# Machine-learning estimates (not simulated directly)

At the ML-DFT-r2SCAN level, monoclinic CaMo3O13Pb4 (P21/m, no. 11) shows an effective mass of electrons of 2.31 m0.

According to ML-r2SCAN+rVV10, a hexagonal Al2FeZr6(20-21) slab (P-62m, no. 189) has a surface energy γ of 1.95 J m-2.

According to ML-r2SCAN with HSE06 band edges, a Sc-on-Ti substitution (Sc_Ti) in monoclinic N2Na2Ti (C2/c, no. 15) (remark: further charges may be stable) has a transition level ε(+/0) measured from the VBM of 0.34 eV.

According to ML-DFT-r2SCAN, orthorhombic La9Rh2Te7 (Immm, no. 71) has an elastic shear modulus of 24.6 GPa.

According to ML-DFT-HSE06, rhombohedral Ba5Mg10Pd12Rh2Sr2 (R3m, no. 160) has an estimated VBM–CBM gap of 0.00 eV.

According to ML-DFT-r2SCAN, a cubic As12CaIr4(110) slab (Im-3, no. 204) has an E_vac − E_F of 4.64 eV.

According to ML-DFT-r2SCAN, VCr2Si (Ama2) has an incompressibility of 214 GPa.

According to ML-r2SCAN+rVV10, hexagonal Ca15Ge5O4S16 (P63mc, no. 186) has an estimated VBM–CBM gap of 1.73 eV.

At the ML-r2SCAN with HSE06 band edges level, the ZrCr2/α-Ga2O3(0001) interface (remark: this method failed a lab check) shows an n-type SBH of 0.20 eV.

At the ML-r2SCAN+rVV10 level, tetragonal Al2C6F8O6Ru (I4/m, no. 87) shows a hole effective mass m_p* of 20.3 m0.

At the ML-r2SCAN+rVV10 level, Pm-3m MgAg(110) on Pm-3m CsPbBr3(100) (remark: this method failed a lab check) shows a W_sep of 0.61 J m-2.

According to ML-r2SCAN+rVV10, Co(0001) on a TiO2(001) (brookite type) substrate (remark: this method failed a lab check) has a W_sep of 1.38 J m-2.